Estimates, from a fitted model

ML-estimated cell parameter a [Å]
GaI2.62O0.49H0.4851Na0.0049 [R-3c]: 10.5
Yb2PrAu2 [I4/mmm]: 6.4
ClO4V [P42/mnm]: 7.0
Mn2TaSn2 [I4/mmm]: 5.28
Ag5B2Mg2Sb [P4/mbm]: 8.7
Fe2Li2SiTb [I4/mmm]: 5.24
LaP2S2 [I4/mmm]: 5.51
AgAlGa4S8 [F-43m]: 6.28
B2CCo1.9Ni0.1Tm [I4/mmm]: 3.71
S2SnV [P63/mmc]: 3.34
AgAs2CdDy [P-3m1]: 4.33
Cl6Cs2GdH [Fm-3m]: 10.3
AsErPt [I4/mmm]: 5.30
Cl18Cs2Nb6Sr [R-3]: 9.6
PrAl8Si2.58O2.42 [P4/mmm]: 4.53
ordered Rb0.125Li0.875Si [P63mc]: 10.4